Al (space group Fm-3m), dilute Sb solute
functional: ML-r²SCAN
solution energy relative to the elemental solute: 1.37 eV

wolframite InNbO4(110) on top of tetragonal CuGaS2(103)
functional: ML-r2SCAN+rVV10
remark: this method failed a lab check
work of separation W_sep: 1.13 J/m²

amorphous Si52B32Ti16
functional: ML-r²SCAN
remark: a learned potential made the glass
material density: 4.06 g/cc

a-As2O5/GaN insulator-semiconductor interface
functional: ML-r2SCAN with hybrid band edges
remark: a learned potential made the glass; this method failed a lab check
conduction band offset (As2O5 minus GaN): 1.28 eV